Approximate values from a learned model for known or invented materials:

ML-r²SCAN+rVV10 run on monoclinic La6P2FeSe3 (C2/m) finished: Im(ε) at 633 nm = 5.1
ML-r²SCAN run on orthorhombic In2Ga2IrRh (Amm2) finished: density of states at the Fermi energy = 0.309 per eV per atom
ML-GGA-PBEsol run on Al6Sb2WO17 (P42/mnm) finished: elastic modulus (E) = 342 GPa
ML-r²SCAN+U shifted to the HSE06 gap run on monoclinic TlAg2FeV2O8 (P21/c) finished: optical absorption edge at 10 μm⁻¹ (direct transitions only) = 3.36 eV
ML-r²SCAN run on orthorhombic Sr3Ag9Au2 (Immm) finished: interconnect figure of merit ρλ = 19.3 ×10⁻¹⁶ Ω m²
ML-r²SCAN+U+rVV10 run on tetragonal RbHfV2Br6Cl3 (P-4) finished: bandgap pressure coefficient α_P = -44 meV/GPa
ML-r²SCAN run on orthorhombic LaNb3O9 (Cmcm) finished: phonon free energy at 600 K = -50 meV per atom
ML-r²SCAN+rVV10 run on monoclinic BaSr5Te6 (C2/m) finished: density of states effective mass for electrons = 0.95 m_0
ML-r²SCAN+U+rVV10 run on triclinic CsKCo2Br8 (P1) finished: valence-band separation E_v1 − E_v2 within the VBM spin channel = 0.008 eV
ML-r²SCAN+rVV10 run on Tl (0001) deposited on rutile-type GeO2 (100) (remark: this method failed a lab check) finished: adhesion work (no more than twice the surface energy of the metal) = 0.52 J m⁻²
ML-r²SCAN run on Sc20Sb8Te6WSe (Fm-3m) finished: energy of the lowest plasmon mode = 16.4 eV
ML-r²SCAN run on tetragonal SrGa2Br6 (P42/m) finished: bandgap pressure coefficient α_P = -62 meV/GPa